Hg0.0625Zn0.9375S0.875Se0.125/ZnS0.75Se0.25 on Zn0.5Mg0.5S(110); ML-HSE06 + SOC; estimated energy gap of ZnS0.75Se0.25: 2.87 eV
In0.625Ga0.375P/In0.1875Al0.375Ga0.4375As on AlAs0.5P0.5(110); ML-HSE06 + SOC; estimated energy gap of In0.1875Al0.375Ga0.4375As: 1.45 eV
junction between AlGaSb (Al content 12.5%) and GaAsSb (Sb content 25%) on a (110) InAs substrate; ML-HSE06 + SOC; estimated energy gap of GaAs0.75Sb0.25: 0.223 eV
junction between InGaSb (In content 6.25%) and In0.375Al0.1875Ga0.4375Sb on a (001) GaSb substrate; ML-HSE06 + SOC; estimated energy gap of In0.375Al0.1875Ga0.4375Sb: 0.631 eV